Approximate values from a learned model (not first-principles results).

When Bi4IrPd3 (space group P4/mmm) is calculated with ML-r²SCAN, the ωp is 5.30 eV. When Nb6Cr2AsC6 (space group P4/mmm, No. 123) is calculated with ML-r2SCAN, from the Fermi surface, the ⟨ωp⟩ is 2.81 eV. When La6Zn5Al (space group Cmmm, No. 65) is calculated with ML-r²SCAN, the ωp is 3.09 eV. We ran ML-r²SCAN on Fe6RhIr (space group C2/m, No. 12) and found that its ωp is 4.92 eV. When Ge3Mn5 (space group Fmmm, No. 69) is calculated with ML-r²SCAN, the ωp is 2.76 eV. We ran ML-r2SCAN+rVV10 on La5Y15Ga4Pb8 (space group Pbam, No. 55) and found that its ωp is 1.22 eV. We ran ML-r²SCAN on Ti12ZnGeBi2 (space group Pa-3) and found that its ωp is 2.20 eV. When Mn2Fe3NiB4 (space group C2/m, No. 12) is calculated with ML-r2SCAN, from the Fermi surface, the ⟨ωp⟩ is 3.41 eV. When HfSc18Al4C19 (space group Fmm2, No. 42) is calculated with ML-r²SCAN, the intraband plasma energy at the r2SCAN level is 2.10 eV. We ran ML-r²SCAN on Ti3CrGa5Si2Mo2 (space group P4/mbm) and found that its ωp is 2.22 eV. When Al2Cu5Ge8Au5 (space group Immm) is calculated with ML-r²SCAN, the ωp is 4.43 eV. When Ni7AlP (space group Pmmm) is calculated with ML-r²SCAN, the ωp is 2.58 eV. We ran ML-r²SCAN on Ti3Sc5 (space group P4/mmm) and found that its ωp is 2.42 eV. We ran ML-r²SCAN on CaSc4Ga5 (space group P4/mmm) and found that its ωp is 3.58 eV. When Zr2Ni5W3F5 (space group Pmn2_1, No. 31) is calculated with ML-r²SCAN, the ωp is 2.20 eV. When Sr3Au2Zn9 (space group Immm, No. 71) is calculated with ML-r²SCAN, the ωp is 4.33 eV. We ran ML-r²SCAN on BaY2Pt9 (space group R-3m, No. 166) and found that its ωp is 3.18 eV. When Y3PdC (space group Cmcm, No. 63) is calculated with ML-r²SCAN, the ωp is 2.20 eV. We ran ML-r2SCAN+rVV10 on Ba2MnCuPdF (space group R3m, No. 160) and found that its ωp is 2.41 eV. When Pd2PtBi2 (space group R-3m, No. 166) is calculated with ML-r²SCAN, the ωp is 6.16 eV. We ran ML-r²SCAN on YC3 (space group R-3c, No. 167) and found that its ωp is 5.15 eV. We ran ML-r²SCAN on Ba2Ir3AgSn4 (space group P-4m2) and found that its ωp is 3.59 eV. We ran ML-r²SCAN on Y10Fe3Ge4 (space group P4/mmm) and found that its ωp is 1.76 eV. When Sc2TaIr3 (space group P4/mmm, No. 123) is calculated with ML-r²SCAN, the ωp is 5.17 eV. When Rb3MnO6 (space group Fm-3m) is calculated with ML-r²SCAN, the ωp is 0.85 eV. When Mg23Al30 (space group R-3, No. 148) is calculated with ML-r²SCAN, the ωp is 4.39 eV. When CaMnAs2 (space group P4/nmm, No. 129) is calculated with ML-r²SCAN, the ωp is 4.14 eV. We ran ML-r²SCAN on Ta2Nb3Cd (space group Cmmm, No. 65) and found that its ωp is 4.71 eV. We ran ML-r2SCAN, from the Fermi surface on Hf3Te (space group Pm-3m) and found that its ⟨ωp⟩ is 4.58 eV. We ran ML-r²SCAN on Ba2Zr3Ti2Ga3Rh5 (space group P4/mmm) and found that its ωp is 2.61 eV. When Fe2Pd8Ge (space group P4mm, No. 99) is calculated with ML-r²SCAN, the ωp is 4.03 eV. When Mg5Zr6Ti2Mn6Zn5 (space group Amm2, No. 38) is calculated with ML-r²SCAN, the ωp is 1.85 eV.